ML estimates.

ML-DFT (r2SCAN) gives Mn2Au3Co (space group No. 65) a states at the Fermi level of 0.35 per eV per atom.
ML-DFT (r2SCAN) predicts that Yb3Ce (space group No. 67) has a states at the Fermi level of 1.3 per eV per atom.